Task: estimate the ML-r2SCAN result for orthorhombic CaPd₂Ti₅ (Immm, No. 71).
Answer: hydrostatic bulk modulus 97 GPa

Q: What does ML-r2SCAN+rVV10 give for orthorhombic Sc₄AuS₂ (Cmcm, No. 63)?
A: The hydrostatic bulk modulus is 98 GPa.

Q: What does ML-r2SCAN give for orthorhombic Gd₅Ga (Cmmm, No. 65)?
A: The hydrostatic bulk modulus is 42 GPa.

Q: What does ML-r2SCAN give for trigonal SrMgZnN₂ (P3̄m1, No. 164)?
A: The hydrostatic bulk modulus is 108 GPa.

Task: estimate the ML-r2SCAN result for tetragonal Mg₄Au₅Sn (P4/mmm, No. 123).
Answer: hydrostatic bulk modulus 90 GPa

Q: What does ML-r2SCAN give for Na3Si7As2P6 (P21/c)?
A: The hydrostatic bulk modulus is 31 GPa.

Task: estimate the ML-r2SCAN result for orthorhombic Sc₇Zr₂Se₂ (Imm2, No. 44).
Answer: hydrostatic bulk modulus 74 GPa

Q: What does ML-r2SCAN give for MnN2 (I4/mmm)?
A: The hydrostatic bulk modulus is 132 GPa.

Task: estimate the ML-r2SCAN result for GdAl3 (R-3m).
Answer: hydrostatic bulk modulus 79 GPa

Q: What does ML-r2SCAN give for BaMg7 (P2/m)?
A: The hydrostatic bulk modulus is 28 GPa.

Task: estimate the ML-r2SCAN result for Hf5Ti5Mn2Hg8 (I4/mcm).
Answer: hydrostatic bulk modulus 109 GPa

Task: estimate the ML-r2SCAN+rVV10 result for tetragonal Bi₇Ga₁₆AsS₃₂ (I4, No. 79).
Answer: hydrostatic bulk modulus 31 GPa

Q: What does ML-r2SCAN+rVV10 give for monoclinic La₄P₃ (P2₁/m, No. 11)?
A: The hydrostatic bulk modulus is 59 GPa.

Q: What does ML-r2SCAN give for tetragonal YIrSi₃ (I4mm, No. 107)?
A: The hydrostatic bulk modulus is 138 GPa.

Task: estimate the ML-r2SCAN result for ZrScAl3Ga3Ni2Ge2 (Cm).
Answer: hydrostatic bulk modulus 111 GPa

Q: What does ML-r2SCAN give for hexagonal Sc₉In₄Fe₃Sb₂Ru₉ (P6̄2m, No. 189)?
A: The hydrostatic bulk modulus is 131 GPa.

Q: What does ML-r2SCAN give for monoclinic Sc₆As₃P₂Te (C2/m, No. 12)?
A: The hydrostatic bulk modulus is 91 GPa.

Q: What does ML-r2SCAN+rVV10 give for hexagonal Cr₂Te₂Se (P6₃/mmc, No. 194)?
A: The hydrostatic bulk modulus is 42 GPa.

Task: estimate the ML-r2SCAN result for tetragonal Sc₂NiAl₈ (P4/mmm, No. 123).
Answer: hydrostatic bulk modulus 101 GPa

Q: What does ML-r2SCAN+U give for tetragonal Sr₃Bi₂O₇ (P4̄m2, No. 115)?
A: The hydrostatic bulk modulus is 101 GPa.

Task: estimate the ML-r2SCAN result for triclinic Sr₇Sc₇Fe₄Se₂F₂ (P1, No. 1).
Answer: hydrostatic bulk modulus 39 GPa

Task: estimate the ML-r2SCAN result for cubic RbMg₂Ga₁₇ (Fd3̄m, No. 227).
Answer: hydrostatic bulk modulus 55 GPa

Task: estimate the ML-r2SCAN result for monoclinic Ca₄PdAg₂ (C2/m, No. 12).
Answer: hydrostatic bulk modulus 33 GPa

Q: What does ML-r2SCAN give for rhombohedral LaNi₄V₄ (R3, No. 146)?
A: The hydrostatic bulk modulus is 134 GPa.